At the ML-r²SCAN level, SrFeO(YO$_3$) (space group Pccn) shows an electron band mass of 11 mₑ.
According to ML-r²SCAN+rVV10, hexagonal Re(10-10) deposited on cotunnite-type BaH$_2$(100) (remark: this method failed a lab check) has a W$_{sep}$ of 2.1 J m⁻².
At the ML-r²SCAN level, LaCoB$_3$O$_7$(001) surface (space group Cmme) shows an IP of 5.0 eV.
At the ML-r²SCAN level, CaY2TiAs4 (space group P2/m) shows an enthalpy of formation of -1.4 eV/atom.
At the ML-r²SCAN+rVV10 level, LiMg$_7$Te$_7$Cl (space group P-4) shows a m$_h$* of 1.4 mₑ.
According to ML-r²SCAN, Co/ZnO(000-1) has an interfacial energy γ of 2.3 J m⁻².
At the ML-r²SCAN+rVV10 level, Ga$_2$GeTe (space group R-3m) shows a bulk modulus B$_0$ of 44 GPa.
At the ML-r²SCAN level, Ti$_6$Zn$_2$Cl (space group P4/mmm) shows a ħω_p of 2.6 eV.
At the ML-r²SCAN+rVV10 level, LiCa2NdSe4 (space group P2/m) shows an electron band mass of 0.4 mₑ.
At the ML-HSE06 with spin–orbit coupling level, the GaSb/In$_{0.9375}$Al$_{0.0625}$As heterojunction, (001) orientation, at the in-plane lattice constant of InP (remark: this method failed a lab check) shows a conduction-band offset (second layer minus the first layer) of -1.0 eV.
According to ML-r²SCAN+rVV10 with HSE06 band edges, Ni(111)/Zr-ended CaZrO$_3$(010) (orthorhombic perovskite structure) has an n-type Schottky barrier height of 2.5 eV.
According to ML-r²SCAN and HSE06, CeThBe$_2$O$_6$ (space group Pm-3m) has a high-frequency dielectric constant of 4.8.